Estimates, from a fitted model

Columns: ML-estimated Youngs modulus [gigapascals]; ML-estimated isotropic shear modulus [GPa]; ML-estimated volume per atom [Å³/atom]; ML-estimated Debye characteristic temperature [K]
TiMoWC3: 495 208 10.3 680
Nb0.5Ta0.5C0.98: 493 209 11.0 660
Fe0.94Ti0.06: 206 80 12.1 460
Sb0.03Ge0.97: 102 43.0 23 340